According to ML-r2SCAN+rVV10, CoAl(110) on Pt-ended PtCoO2(0001) (delafossite structure) (remark: this method failed a lab check) has a separation work of 5.54 J/m2.

According to ML-r2SCAN with HSE06 band edges, O substituting for N in Ba3BN3 (P2_1/c) (in the growth that favours it most) (remark: further charges may be stable) has a defect formation energy with EF halfway between the VBM and CBM of -0.14 eV.

At the ML-r2SCAN with HSE06 band edges level, a film of V3Rh on InP (100) (remark: this method failed a lab check) shows an electron Schottky barrier of 0.41 eV.

According to ML-r2SCAN, Mg2HoTaO6 (P21/c) has an ε∞ of 3.99.